# Learned estimates of DFT results (not first-principles results)

When HDyO2 in R-3m is calculated with ML-HSE06 (remark: without LO-TO splitting), the highest-frequency Γ mode without LO–TO splitting is 3073 cm-1. We ran ML-r2SCAN+rVV10 on amorphous In9Ga9Ge22Te60 (remark: a learned potential made the glass) and found that its Young's modulus is 25.7 GPa.